Neural-network predictions.

ML-HSE06 run on LiS2O2 (C2/m), F substituting for O (F_O) (remark: further charges may be stable) finished: charge-state transition level (+/0) referenced to the VBM = 1.30 eV
ML-HSE06 run on sulvanite-type Cu3TaTe4, substitutional dysprosium on the copper site (remark: further charges may be stable; 4f levels left out) finished: charge-state transition level (+/0) referenced to the VBM = 1.20 eV
ML-HSE06 run on ZrS2 (R-3m), I substituting for S (I_S) (remark: further charges may be stable) finished: charge-state transition level (+/0) referenced to the VBM = 1.67 eV
ML-HSE06 run on ZnSe (P63mc), interstitial Se (remark: further charges may be stable) finished: charge-state transition level (+/0) referenced to the VBM = 0.41 eV